## SrZn2TlSi in Imm2
ML-r²SCAN results
ratio of absorption cross-section to particle volume for a small sphere suspended in water at wavelengths of 400 to 700 nm: 10.7 μm²/μm³